Neural-network predictions for known or invented materials (not first-principles results):

Q: What does ML-r2SCAN+rVV10 with HSE06 band edges give for monolayer PtSe2 on RuAl(110) (remark: this method failed a lab check)?
A: The Schottky barrier Φ$_n$ is 1.11 eV.